* Cs$_2$KGdF$_6$ in No. 87: ML-HSE06 estimated band gap 8.36 eV
* Tb2InGa2 in P4/mbm, (110) surface: ML-r2SCAN work function 3.77 eV
* I41md NbP(001) on F-43m ZnSe(100): ML-r2SCAN+rVV10 (remark: this method failed a lab check) work of separation 2.40 J/m²
* KTaO$_3$/Ba$_{0.5}$Sr$_{0.5}$TiO$_3$ interface, pseudomorphic on SrTiO$_3$(001): an ML model of a dielectric-dependent hybrid+SOC (remark: this method failed a lab check) electron barrier from the first layer into the second -0.03 eV
* tetragonal Cs$_2$HgO$_2$(110) on cubic Cu(111), coincidence cell 2: ML-r2SCAN+rVV10 (remark: this method failed a lab check) work of separation 0.96 J/m²
* TlHMgCdSe$_4$ in No. 112, V$_{H}$ (q = 0), μ_H at the H-rich limit: ML-r2SCAN defect formation energy 1.38 eV
* Im-3m Cs(100) on P63/mmc Ti3SiC2(0001): ML-r2SCAN+rVV10 (remark: this method failed a lab check) work of separation 1.05 J/m²
* GaSiO in No. 166: ML-GW (G₀W₀@r2SCAN) estimated band gap 1.54 eV
* Ca$_2$IrInN in No. 123: ML-r2SCAN plasma frequency 5.10 eV
* amorphous Ta52Ti43Nb5 oxide: ML-r2SCAN with HSE06's shift (remark: a learned potential made the glass; this method failed a lab check) estimated Tauc gap 4.25 eV
* InZnAlO$_x$ glass (In:Zn:Al = 53:26:21): ML-r2SCAN+rVV10 (remark: a learned potential made the glass) formation energy -2.04 eV/atom
* SiBGeO$_x$ glass (Si:B:Ge = 71:19:10): ML-r2SCAN+rVV10 (remark: a learned potential made the glass) density 2.30 g/cm³
* K3BiS3 in P213: ML-r2SCAN+rVV10 mean electron mass 3.4 m_e
* Na2Tm2B2TeO10 in P21/c, at 300 K: ML-r2SCAN isotopically pure lattice thermal conductivity 3.6 W/(m K)
* Au2CSe in Cmcm: ML-r2SCAN+rVV10 estimated band gap 0.00 eV
* cubic Fe$_4$N(100) on top of monoclinic B$_4$C(010): ML-r2SCAN+rVV10 with HSE06 band edges (remark: this method failed a lab check) electron barrier 2.41 eV
* amorphous Si46S54: an ML model of a learned potential density 1.88 g/cm³
* Pd$_3$AgZn in No. 12: ML-r2SCAN energy of formation -0.26 eV/atom
* AsNi in No. 149, paired As-on-Ni and Ni-on-As antisites, charge: 0: ML-r2SCAN energy to exchange two nearby atoms 2.91 eV
* La$_2$GeS$_5$ in No. 14: ML-r2SCAN energy of formation -1.78 eV/atom
* TeS glass (atomic ratio Te:S = 80:20): ML-r2SCAN+D3 (remark: a learned potential made the glass) formation energy 0.10 eV/atom
* GaSb$_7$N$_8$ in No. 8, H$_{i}$, at the chemical potential limit most favorable to the defect: ML-r2SCAN with HSE06 band edges (remark: further charges may be stable) formation energy with Fermi level in mid gap 0.48 eV
* Y$_6$Ti$_3$Be$_2$In$_4$O$_{23}$ in No. 82: ML-r2SCAN bulk modulus 171 GPa
* K$_3$HgNi$_2$F$_9$ in No. 113: ML-HSE06 estimated band gap 4.26 eV
* AuAl$_2$(111)–1L-BiOCl interface: ML-r2SCAN+rVV10 unrelaxed work of separation 0.35 J/m²
* Ca2Hf3Sc2Al7Cu3 in P-62m: ML-r2SCAN estimated band gap 0.00 eV
* Ir$_4$Ga$_5$P in No. 33: ML-r2SCAN bulk modulus 186 GPa
* Ba2LiRu6O12 in P-3m1: ML-PBE0 estimated band gap 1.11 eV
* Ga$_4$Te$_3$ in No. 58, (010) facet: ML-r2SCAN+rVV10 surface energy 0.39 J/m2
* monolayer ZrS2 on TiC(100): ML-r2SCAN+rVV10 unrelaxed work of separation 0.63 J/m²
* Y6Sc2AlN9 in Immm: ML-r2SCAN hole mass 0.65 m_e
* zinc tellurium hafnium oxide glass (Te/(Zn+Te+Hf) = 0.14, Hf/(Zn+Te+Hf) = 0.03): ML-r2SCAN+rVV10 (remark: a learned potential made the glass) Young's modulus 82 GPa